ML-r²SCAN with HSE06 band edges gives the Se_Sb defect in MgSbO2Cl (Cmcm) (remark: further charges may be stable) an acceptor ionization energy (0/-) of 2.38 eV.
an ML model of a learned potential predicts that a-Ga10Ge34Si6Sn50 has a ρ_mass of 5.11 g/cm3.
ML-r²SCAN with hybrid band edges predicts that the a-B0.8La0.2O1.5/InAs interface (remark: a learned potential made the glass; this method failed a lab check) has an electron barrier height of 4.87 eV.
ML-DFT-PBEsol predicts that CuSi (P-6m2) has an estimated bandgap energy of 0.00 eV.
ML-r²SCAN+rVV10 with HSE06 band edges predicts that Pnma Pd3B(110) on I41/amd TiO2(112) (remark: this method failed a lab check) has an electron Schottky barrier of 0.26 eV.
ML-DFT-HSE06 gives Rb4SeO4Te (Pmc21) an estimated bandgap energy of 3.12 eV.
ML-DFT-r2SCAN predicts that LiNb3O8 (C2/c) has an E_form of -2.86 eV atom⁻¹.
ML-r²SCAN with HSE06 band edges predicts that NbRh3 in contact with AlN (000-1) (remark: this method failed a lab check) has an electron Schottky barrier of 2.31 eV.